At the ML model of a dielectric-dependent hybrid + spin-orbit coupling level, the interface of β-Al₀.₂₅In₀.₅Ga₁.₂₅O₃ with β-Ga₁.₇₅In₀.₂₅O₃, coherently strained to (2̄01)-oriented β-AlIn₀.₅Ga₀.₅O₃ (remark: this method failed a lab check) shows an Ec(second layer) - Ec(first layer) of -0.1 eV.

At the ML-r2SCAN+U level, MgNi₃O₄ (No. 139) (remark: without LO-TO splitting) shows a maximum zone-center phonon frequency (no LO-TO splitting) of 534 cm^-1.

At the ML-r2SCAN+rVV10 with HSE06 band edges level, an orthorhombic Ca₃SiO (110)/orthorhombic calcium orthogermanate (101) junction shows an Ev(film) - Ev(substrate) of 5.2 eV.

At the ML-r2SCAN level, Yb₂O₃ (No. 206) shows a K0 of 158 GPa.

At the ML-r2SCAN level, SrAl₂O₄ (No. 56) (remark: without LO-TO splitting) shows a maximum zone-center phonon frequency (no LO-TO splitting) of 931 cm^-1.

At the ML-r2SCAN level, Ta₅VIr₄Pt₂Al₄Bi₂ (No. 5) shows a predicted VBM–CBM gap of 0.5 eV.

According to ML-r2SCAN with HSE06 band edges, Sn vacancy in Ag2MgSnS4 (I-42m) (in the growth that favours it most) (remark: further charges may be stable) has a midgap formation energy of 3.0 eV.

At the ML-r2SCAN with HSE06 band edges level, the point defect Al_Pb in Pb₃GeO₅ (No. 4) (at the defect's most favorable μ limit) (remark: further charges may be stable) shows a midgap formation energy of 1.3 eV.

At the ML-r2SCAN+D3 level, amorphous Ge₀.₂Sb₀.₁₇Se₀.₂₆S₀.₃₇ (remark: a learned potential made the glass) shows an energy of formation (E_form) of -0.2 eV per atom.

At the ML-r2SCAN with hybrid band edges level, Al₀.₅Sm₀.₅O₁.₀₉N₀.₂₇ deposited on gallium nitride (remark: a learned potential made the glass; this method failed a lab check; 4f levels left out) shows a ΔEc (insulator relative to the semiconductor) of 1.5 eV.

According to ML-r2SCAN+rVV10 with HSE06 band edges, Cu₃Au (111) on a Hf-terminated strontium hafnate (101) (orthorhombic perovskite type) substrate has an Ec − EF at the interface of 2.8 eV.

At the ML-r2SCAN level, MoCr₂C (No. 62) shows a predicted VBM–CBM gap of 0.0 eV.